aluminum containing dissolved niobium at 700 kelvin was studied in ML-r2SCAN, where its free energy of segregation to grain boundaries equals -0.37 eV.
Sc4C4PH12F13 [R3m] was studied in ML-HSE06, where its predicted band gap equals 4.68 eV.
Within ML-r²SCAN+rVV10, the Cu(111)/HfSe$_{2}$ monolayer junction is found to have a unrelaxed work of separation of 0.88 J/m².
Within ML-r2SCAN, VSi2 on AlGaSb2(001) is found to have an interface energy of 1.68 J/m².
Within ML-r2SCAN, the Cr$_{3}$Ge/SiGe(001) interface is found to have an interface energy of 1.66 J/m².
SrCuScSeS$_{2}$ [Cmcm] was studied in ML-r2SCAN, where its predicted band gap equals 1.02 eV.
Within an ML model of a learned potential, non-crystalline Si$_{0.92}$Sc$_{0.08}$O$_{1.524}$N$_{0.29}$ is found to have a density of 2.46 g/cm³.
4H-SiC with an amorphous Zr$_{0.8}$Ba$_{0.2}$O$_{1.8}$ overlayer was studied in ML-r²SCAN with hybrid band edges (remark: a learned potential made the glass; this method failed a lab check), where its electron barrier equals 0.40 eV.
Within ML-r2SCAN, NiCoTl$_{2}$ [Pmma] is found to have a plasma frequency of 3.83 eV.
The (001) surface of BaNa$_{2}$F$_{4}$ [Pnma] was studied in ML-r2SCAN, where its ionization energy equals 6.84 eV.
Within ML-r2SCAN, the ScAs/InAs(110) interface is found to have an interface energy of 0.73 J/m².
Within ML-r2SCAN, GaBi(PO$_{4}$)$_{2}$ [C2] is found to have an electron effective mass of 1.32 electron masses.
Mo at the vanadium position (Mo$_{\mathrm{V}}$) in AlVO$_{4}$ [I$\bar{4}$] was studied in ML-HSE06 (remark: further charges may be stable), where its transition level above valence band (+1/0) equals 3.78 eV.
Mn$_{3}$CoAl$_{8}$O$_{16}$ [P$\bar{4}$m2] was studied in ML-r²SCAN+U, where its electron effective mass equals 2.9 electron masses.
Antisite Hf on the Cu sublattice (Hf$_{\mathrm{Cu}}$) in Cu$_{2}$HfTe$_{2}$Se [C2/m] was studied in ML-r²SCAN with HSE06 band edges (remark: further charges may be stable), where its transition level above valence band (+1/0) equals 0.65 eV.
the Cu(100)/ZrSe$_{3}$ monolayer junction was studied in ML-r²SCAN+rVV10, where its unrelaxed work of separation equals 1.57 J/m².
InAgF4 [Pnma] was studied in ML-HSE06, where its predicted band gap equals 3.07 eV.
RaRuTeO$_{6}$ [P312] was studied in ML-PBEsol+U, where its electronic permittivity equals 4.82.
Ca$_{3}$N$_{2}$ [P$\bar{3}$m1] was studied in ML-HSE06, where its predicted band gap equals 2.15 eV.
Within ML-HSE06, the (001) surface of CuScS$_{2}$ [Pnma] (from the bulk band edges) is found to have an ionization energy of 6.12 eV.
Within ML-r²SCAN+rVV10, Pt(110)/ScTe(10$\bar{1}$1) (remark: this method failed a lab check) is found to have a work of separation of 4.02 J/m².
Within ML-HSE06, In$_{3}$SeCl$_{7}$ [P3m1] is found to have a predicted band gap of 3.83 eV.
MoSe$_{2}$ monolayer with an amorphous Si$_{0.8}$Hf$_{0.2}$O$_{2}$ overlayer was studied in ML-r²SCAN with hybrid band edges (remark: a learned potential made the glass; this method failed a lab check), where its electron barrier equals 2.48 eV.
The (311) surface of V$_{2}$Mg$_{5}$Pt$_{5}$ [C2/m] was studied in ML-RPBE, where its adsorption energy of CO by RPBE equals -1.47 eV.
Within ML-r2SCAN, the (121) surface of Y$_{2}$RhCdAs$_{2}$ [Pmmn] is found to have a work function of 3.82 eV.
Within ML-HSE06, Mg$_{3}$Zn$_{3}$PdO$_{8}$ [R$\bar{3}$m] is found to have an electronic permittivity of 4.12.
Be$_{5}$Te$_{3}$O$_{2}$ [P4$_{2}$/mbc] was studied in ML-r²SCAN+rVV10, where its formation energy equals -1.14 eV per atom.
Within ML-r²SCAN+U, Ca$_{2}$VWO$_{6}$ [C2/m] is found to have an electron effective mass of 1.32 electron masses.
Within ML-r2SCAN, Sr$_{2}$Y$_{2}$Au [R$\bar{3}$m] is found to have a shear modulus of 11.2 GPa.
Within ML-r2SCAN, La2Ni5Cu5 [Pmmm] is found to have a formation energy of -0.20 eV per atom.
Within ML-HSE06, CsYC$_{4}$O$_{4}$ [I$\bar{4}$] is found to have a predicted band gap of 4.13 eV.
The (111) surface of Cu$_{8}$Ga$_{7}$OsO$_{16}$ [C2/m] (from the bulk band edges) was studied in ML-HSE06, where its ionization energy equals 4.96 eV.